Surrogate-model predictions

Q: What does ML-predicted HSE06 give for the B–Sn complex (BTi–SnTi) in anatase titanium dioxide (remark: shallow levels aren't counted)?
A: The (+/0) donor level above the valence band is 0.79 eV.

Task: estimate the ML-HSE06 result for the K–Mg complex (KIn–MgGa) in IGZO (P2/m, #10) (long-range-ordered alloy) (remark: shallow levels aren't counted).
Answer: (+/0) donor level above the valence band 0.35 eV

Q: What does surrogate HSE06 give for the S–N complex (S_C–Nᵢ) in diamond (carbon) (remark: shallow levels aren't counted)?
A: The (0/-) acceptor level above the valence band is 4.62 eV.

Task: estimate the surrogate HSE06 result for the Ti–Ti complex (TiIn–TiIn) in zinc-blende indium phosphide (F4̄3m, #216) (remark: shallow levels aren't counted).
Answer: (+/0) donor level above the valence band 0.95 eV